Machine-learning estimates, not calculations

crystal  method  remark  work of separation [J/m²]
Ga(001) (Cmce)/CuGaS2(110) (I-42d) stack  surrogate r2SCAN+rVV10  this method failed a lab check: work of separation  0.64
CrB4(101) (Pnnm)/Zr(0001) (P63/mmc) stack  surrogate r2SCAN+rVV10  -  4.86
Sb2Te(0001) (P-3m1)/Co3O4(111) (Fd-3m) stack  surrogate r2SCAN+rVV10  this method failed a lab check: work of separation  1.05
ReB2(10−10)/Li(110) interface  surrogate r2SCAN+rVV10  this method has passed no lab check, and failed one on pairs that react  2.99
Pmmn RuB2(100) on Fm-3m PbF2(111)  surrogate r2SCAN+rVV10  this method failed a lab check: work of separation  1.06
V5Si3(100) (I4/mcm)/PbTe(100) (Fm-3m) stack  surrogate r2SCAN+rVV10  this method failed a lab check: work of separation  2.27
NdMg2(111) (Fd-3m)/YCrO3(110) (Pnma) stack  surrogate r2SCAN+rVV10  this method failed a lab check: work of separation  2.4
Cu(100) (Fm-3m)/HfO2(210) (Pca21) stack  surrogate r2SCAN+rVV10  this method failed a lab check: work of separation  1.22
PdS2(001) (Pbca)/BaTe(100) (Fm-3m) stack  surrogate r2SCAN+rVV10  -  0.39
Zr(0001) (P63/mmc)/Sn(101) (I41/amd) stack  surrogate r2SCAN+rVV10  -  3.1
TiH2(112) (I4/mmm)/CdZnTe2(112) (P-4m2) [zincblende (110)] stack  surrogate r2SCAN+rVV10  this method failed a lab check: work of separation  0.92
SrHg(110) (Pm-3m)/CuAu3(111) (Pm-3m) stack  surrogate r2SCAN+rVV10  -  2.07
RbLaS2(0001) (R-3m)/Fe2O3(0001) (R-3c) stack  surrogate r2SCAN+rVV10  -  0.6
CaTi2O4(001) (Cmcm)/FePt(001) (P4/mmm) stack  surrogate r2SCAN+rVV10  -  2.75
C2/c Cu6Sn5(110) on P63/mmc Ti(0001)  surrogate r2SCAN+rVV10  -  3.32
V(110) (Im-3m)/SrNiF6(10-10) (R-3m) stack  surrogate r2SCAN+rVV10  this method failed a lab check: work of separation  5.08
Pd5B2(201) (C2/c)/MoO2(100) (P42/mnm) stack  surrogate r2SCAN+rVV10  -  1.39
OsO2(101)/Cu(111) interface  surrogate r2SCAN+rVV10  this method has passed no lab check, and failed one on pairs that react  1.84
C2/m NbSb2(001) on I4/mcm W5Si3(100)  surrogate r2SCAN+rVV10  -  2.41
NbIr3(100) (Pm-3m)/LaSeF(10-10) (P63/mmc) stack  surrogate r2SCAN+rVV10  this method failed a lab check: work of separation  0.94
R-3m SrCN2(11-20) on Cmc21 SrBi2Ta2O9(110)  surrogate r2SCAN+rVV10  -  1.12
TiW(111) (Fd-3m) [bcc (111)]/YSi(001) (Cmcm) stack  surrogate r2SCAN+rVV10  -  3.04
PtCoO2(01-12) (R-3m)/CoSn(10-10) (P6/mmm) stack  surrogate r2SCAN+rVV10  -  2.2
VSi2(0001)/Cu3Au(111) interface  surrogate r2SCAN+rVV10  this method has passed no lab check, and failed one on pairs that react  3.13
NbPd3(001) (I4/mmm)/K2Se3(010) (Cmc21) stack  surrogate r2SCAN+rVV10  this method failed a lab check: work of separation  2.79
YGe(001) (Cmcm)/TbAs(100) (Fm-3m) stack  surrogate r2SCAN+rVV10  -  1.27
Tl(0001) on Li2CO3(001) (zabuyelite structure)  surrogate r2SCAN+rVV10  this method failed a lab check: a work of adhesion's change between two substrates  0.36
TaGe2(10-11) (P6222)/BN(100) (F-43m) stack  surrogate r2SCAN+rVV10  this method failed a lab check: work of separation  2.64
Cs2PbCl6(111) (Fm-3m)/GaSe(0001) (P-6m2) stack  surrogate r2SCAN+rVV10  -  0.24
HoTl(100) (Pm-3m)/YSi2(001) (I41/amd) stack  surrogate r2SCAN+rVV10  -  2.58
Im-3m Li(100) on Pnnm CaBr2(100)  surrogate r2SCAN+rVV10  this method failed a lab check: work of separation  0.37
TaN(100) (Fm-3m)/ThSe(100) (Fm-3m) stack  surrogate r2SCAN+rVV10  -  1.33